Machine-learning estimates, not calculations

| Crystal | Method | Remark | Interfacial work of separation [J m⁻²] |
|---|---|---|---|
| P41212 Ti5Si4(101) on P213 RuGe(100) | ML-predicted r2SCAN+rVV10 | this method failed a lab check: work of separation | 3.55 |
| W(110) on CoSi2(111) (fluorite structure) | ML-predicted r2SCAN+rVV10 | this method has passed no lab check, and failed one on pairs that react | 4.47 |
| I-4 Ni3P(110) on Pm-3m ZrIr3(100) | ML-predicted r2SCAN+rVV10 | - | 3.94 |
| Pm-3m ThRh3(100) on Fm-3m Rb2Te(110) | ML-predicted r2SCAN+rVV10 | this method failed a lab check: work of separation | 1.16 |
| ZnTe (111)B (F-43m)/Se (10-10) (P3$_{1}$21) stack | ML-predicted r2SCAN+rVV10 | - | 0.27 |
| KCl (100) (Fm-3m)/CuI (11-20) (P6$_{3}$mc) stack | ML-predicted r2SCAN+rVV10 | - | 0.17 |
| Ce (001) bonded to Li$_{2}$O (111) (antifluorite type) | ML-predicted r2SCAN+rVV10 | this method failed a lab check: a work of adhesion's change between two substrates | 0.7 |
| B$_{13}$C$_{2}$ (0001) (R-3m)/Fe$_{2}$O$_{3}$ (01-12) (R-3c) stack | ML-predicted r2SCAN+rVV10 | this method failed a lab check: work of separation | 3.81 |
| LaRh$_{2}$ (100) (Fd-3m)/GaP (100) (F-43m) stack | ML-predicted r2SCAN+rVV10 | this method failed a lab check: work of separation | 3.57 |
| PdAs$_{2}$ (110) (Pa-3)/Nb$_{5}$Te$_{4}$ (100) (I4/m) stack | ML-predicted r2SCAN+rVV10 | - | 0.69 |
| NdGa$_{2}$ (10-12) (P6/mmm)/ScSe (100) (Fm-3m) stack | ML-predicted r2SCAN+rVV10 | - | 1.33 |
| TaAs (001) (I4$_{1}$md)/PbTiO$_{3}$ (100) (Pm-3m) stack | ML-predicted r2SCAN+rVV10 | this method failed a lab check: work of separation | 2.11 |
| KZnF$_{3}$ (110) (Pm-3m)/CuInS$_{2}$ (101) (I-42d) stack | ML-predicted r2SCAN+rVV10 | - | 0.72 |
| I4/m Nb5Te4(110) on Cmc21 Gd3GaO6(110) | ML-predicted r2SCAN+rVV10 | this method failed a lab check: work of separation | 0.73 |
| Ni$_{3}$Sn$_{4}$ (001) (C2/m)/HgIn (11-20) (R-3m) stack | ML-predicted r2SCAN+rVV10 | - | 1.46 |
| TmAu (100) (Pm-3m)/ZrPtGe (100) (Pnma) stack | ML-predicted r2SCAN+rVV10 | - | 3.6 |
| YSi$_{2}$ (10-10) (P6/mmm)/PdCu$_{3}$ (100) (Pm-3m) stack | ML-predicted r2SCAN+rVV10 | - | 3.07 |
| Pm-3m NbIr3(100) on Pna21 ZnCl2(010) | ML-predicted r2SCAN+rVV10 | this method failed a lab check: work of separation | 1.65 |
| C2/m Ni3Sn4(100) on P63mc MoN(10-10) | ML-predicted r2SCAN+rVV10 | - | 2.39 |
| LaRu$_{2}$ (111) (Fd-3m)/Pd$_{2}$Si (11-21) (P-62m) stack | ML-predicted r2SCAN+rVV10 | - | 2.94 |
| Pm-3m YbHg(110) on Pm-3m Ni3Si(100) | ML-predicted r2SCAN+rVV10 | - | 3.27 |
| LaZn (111) (Pm-3m)/LaMg$_{2}$ (111) (Fd-3m) stack | ML-predicted r2SCAN+rVV10 | - | 1.78 |
| F-43m ScPdSb(100) on P4/nmm AgLaOS(001) | ML-predicted r2SCAN+rVV10 | - | 1.59 |
| NbRu (110) (P4/mmm)/YGe (111) (Cmcm) stack | ML-predicted r2SCAN+rVV10 | - | 3.07 |
| R-3c RhF3(01-12) on P63/mmc LiO(0001) | ML-predicted r2SCAN+rVV10 | - | 1.27 |
| Co$_{2}$AlSi$_{2}$ (0001) (P-3m1)/BaSi$_{2}$O$_{5}$ (100) (Pnma) stack | ML-predicted r2SCAN+rVV10 | this method failed a lab check: work of separation | 0.29 |
| ZnSb (100) (Pbca)/MgTe (11-20) (P6$_{3}$mc) stack | ML-predicted r2SCAN+rVV10 | - | 0.43 |
| P63/mmc Be(10-10) on C2/m Al2O3(100) | ML-predicted r2SCAN+rVV10 | this method failed a lab check: work of separation | 0.51 |
| Fm-3m HfB12(110) on Immm Li2PdO2(001) | ML-predicted r2SCAN+rVV10 | this method failed a lab check: work of separation | 1.9 |
| Al (111) bonded to VN (110) (rock salt type) | ML-predicted r2SCAN+rVV10 | this method has passed no lab check, and failed one on pairs that react | 2.69 |
| K (110) (Im-3m)/Bi$_{12}$GeO$_{20}$ (110) (I23) stack | ML-predicted r2SCAN+rVV10 | this method failed a lab check: work of separation | 1.11 |
| I41/amd NbBO4(110) on I4/mmm OsAl2(101) | ML-predicted r2SCAN+rVV10 | - | 1.63 |